Estimated by a model fitted to DFT

[estimated r2SCAN+rVV10] cubic Ag (100)/cubic AlAs (110) (remark: this method failed a lab check: work of separation): work of separation = 1.16 J/m²
[estimated r2SCAN+rVV10] cubic Cu2O (110)/cubic BP (110): work of separation = 1.2 J/m²
[estimated r2SCAN+rVV10] P-3m1 NiTe2(0001) on P213 RhSi(111): work of separation = 2.06 J/m²
[estimated r2SCAN+rVV10] Pmmn Cu3Sn(100) on Cmcm CaAg(111): work of separation = 1.81 J/m²
[estimated r2SCAN+rVV10] tetragonal TaP (001)/triclinic Mg2V2O7 (001) (remark: this method failed a lab check: work of separation): work of separation = 2.7 J/m²
[estimated r2SCAN+rVV10] cubic Yb (110)/monoclinic Ta2O5 (100) (remark: this method failed a lab check: work of separation): work of separation = 1.41 J/m²
[estimated r2SCAN+rVV10] cubic MgAu (111)/tetragonal RuO2 (100): work of separation = 1.94 J/m²
[estimated r2SCAN+rVV10] orthorhombic TiGe2 (010)/orthorhombic CaBr2 (110) (remark: this method failed a lab check: work of separation): work of separation = 0.37 J/m²
[estimated r2SCAN+rVV10] P42/mnm RuO2(101) on P63/mmc MoTe2(0001) (remark: this method failed a lab check: work of separation): work of separation = 0.4 J/m²
[estimated r2SCAN+rVV10] cubic Si (111)/trigonal CaSb2O6 (10-11): work of separation = 2.44 J/m²
[estimated r2SCAN+rVV10] I4/mcm Zr2Ni(110) on Fm-3m PtIn2(110): work of separation = 2.88 J/m²
[estimated r2SCAN+rVV10] W (110) [Pm-3n]/cubic HoTl (100): work of separation = 3.86 J/m²
[estimated r2SCAN+rVV10] tetragonal Hf3Si2 (110)/orthorhombic TaB (111): work of separation = 4.52 J/m²
[estimated r2SCAN+rVV10] cubic ErAs (100)/cubic ZrRu (111): work of separation = 2.66 J/m²
[estimated r2SCAN+rVV10] P6/mmm ZrB2(10-11) on I-42d SiO2(101) (remark: this method failed a lab check: work of separation): work of separation = 2.35 J/m²
[estimated r2SCAN+rVV10] C2/m TaSb2(001) on P-31m Ta2N(0001): work of separation = 4.38 J/m²
[estimated r2SCAN+rVV10] orthorhombic GeS (001)/trigonal CaMg2As2 (0001): work of separation = 0.43 J/m²
[estimated r2SCAN+rVV10] tetragonal WSi2 (110)/hexagonal La (0001): work of separation = 3.08 J/m²
[estimated r2SCAN+rVV10] cubic Al (100)/cubic Ni3Si (100): work of separation = 5.03 J/m²
[estimated r2SCAN+rVV10] tetragonal Zr2Ni (101)/cubic PbS (100) (remark: this method failed a lab check: work of separation): work of separation = 2.51 J/m²
[estimated r2SCAN+rVV10] hexagonal Co (10-10)/cubic NaCl (110) (remark: this method failed a lab check: work of separation): work of separation = 0.8 J/m²
[estimated r2SCAN+rVV10] monoclinic LaVO4 (010)/monoclinic MgMoO4 (110): work of separation = 0.7 J/m²
[estimated r2SCAN+rVV10] cubic LuS (100)/cubic HoTl (111): work of separation = 1.36 J/m²
[estimated r2SCAN+rVV10] rhombohedral GeSb2Te4 (0001)/orthorhombic FeP2 (010): work of separation = 0.39 J/m²
[estimated r2SCAN+rVV10] cubic PrHg (100)/cubic Si (111) (remark: this method failed a lab check: work of separation): work of separation = 2.8 J/m²
[estimated r2SCAN+rVV10] orthorhombic CaH2 (001)/orthorhombic Cu2ZnSiS4 (010): work of separation = 0.99 J/m²
[estimated r2SCAN+rVV10] tetragonal Hf2Si (101)/tetragonal TiGa3 (001): work of separation = 3.31 J/m²
[estimated r2SCAN+rVV10] tetragonal In (101)/cubic PaIr3 (110): work of separation = 3.65 J/m²
[estimated r2SCAN+rVV10] orthorhombic Cu2SnTe3 (010)/orthorhombic LaOS (201) (remark: this method failed a lab check: work of separation): work of separation = 0.46 J/m²
[estimated r2SCAN+rVV10] cubic HfIr3 (100)/cubic Ni (111): work of separation = 5.07 J/m²
[estimated r2SCAN+rVV10] Au (001) on X2 oxyorthosilicate-type Y2SiO5 (001) (remark: this method failed a lab check: a work of adhesion's change between two substrates): work of separation = 0.9 J/m²
[estimated r2SCAN+rVV10] rhombohedral LaCuO3 (11-20)/orthorhombic SrRuO3 (100): work of separation = 3.29 J/m²